Learned estimates of DFT results for possibly hypothetical materials (not first-principles results)

crystal, symmetry, case, theory, remark, result
LaY7O12, C2/c, "F on O's site, in the growth that favours it most", ML-r2SCAN with HSE06 band edges, further charges may be stable, formation energy with Fermi level in mid gap -1.13 eV
GeC, P63mc, "interstitial Ge, in the growth that favours it most", ML-r2SCAN with HSE06 band edges, further charges may be stable, formation energy with Fermi level in mid gap 7.79 eV
AlHfBO5, C2/m, "point defect V_Al, in the growth that favours it most", ML-r2SCAN with HSE06 band edges, further charges may be stable, formation energy with Fermi level in mid gap 1.48 eV
Ba3P2Se8, P21/c, "point defect F_Se, in the growth that favours it most", ML-r2SCAN+rVV10 with HSE06 band edges, further charges may be stable, formation energy with Fermi level in mid gap 1.42 eV
Ir4Si5, P-4c2, "point defect V_Si, in the growth that favours it most", ML-r2SCAN with HSE06 band edges, further charges may be stable, formation energy with Fermi level in mid gap 1.55 eV
HfCl4, I41/amd, "point defect Nb_Hf, in the growth that favours it most", ML-r2SCAN+rVV10 with HSE06 band edges, further charges may be stable, formation energy with Fermi level in mid gap 0.92 eV
Zn2Ti3O8, P4332, point defect Al_Ti, "an ML model of the study of a defect (r2SCAN, against HSE06's band edges, with one trapped carrier's self-interaction removed)", further charges may be stable, "defect's formation energy in mid-gap, under the growth that favours it 0.75 eV"
ordered CdTe0.75S0.25, Pmm2, "point defect In_Cd, in the growth that favours it most", ML-r2SCAN+rVV10 with HSE06 band edges, further charges may be stable, formation energy with Fermi level in mid gap -0.11 eV
LaTaO4, P21/c, "point defect H_i, in the growth that favours it most", ML-r2SCAN with HSE06 band edges, further charges may be stable, formation energy with Fermi level in mid gap 0.13 eV
CdGeP2, I-42d, "point defect H_i, in the growth that favours it most", ML-r2SCAN with HSE06 band edges, further charges may be stable, formation energy with Fermi level in mid gap 1.46 eV
ordered CdSn0.5Si0.5P2, I-4, point defect Rh_Si, "an ML model of the study of a defect (r2SCAN, against HSE06's band edges)", further charges may be stable, "defect's formation energy in mid-gap, under the growth that favours it 2.48 eV"
Cu2CdSnTe4, I-42m, "point defect Sb_Sn, in the growth that favours it most", ML-r2SCAN+rVV10 with HSE06 band edges, further charges may be stable, formation energy with Fermi level in mid gap 0.73 eV